Q: What does ML-r²SCAN give for amorphous MgSiYTaON (13.9 at.% Mg, 13.5 at.% Si, 8 at.% Y, 6.7 at.% Ta, 34.8 at.% O and 23.2 at.% N) (remark: a learned potential made the glass)?
A: The ΔE_form is -2.32 eV/atom.

Task: estimate the ML-r²SCAN result for amorphous Si98Mg2 oxide (remark: a learned potential made the glass).
Answer: ΔE_form -2.92 eV/atom

Task: estimate the ML-r2SCAN+D3 result for amorphous Ge41Si16Se43 (remark: a learned potential made the glass).
Answer: ΔE_form -0.10 eV/atom

Q: What does ML-r2SCAN+D3 give for amorphous S-Si (11 at.% Si, balance S) (remark: a learned potential made the glass)?
A: The ΔE_form is -0.17 eV/atom.